Machine-learning estimates, not calculations

| Formula | System | Functional | Binding energy (positive if they attract) (between neutral defects) [eV] |
|---|---|---|---|
| m-HfO2 | first-neighbour pair formed by the N interstitial and the N interstitial | ML-HSE06 | 1.87 |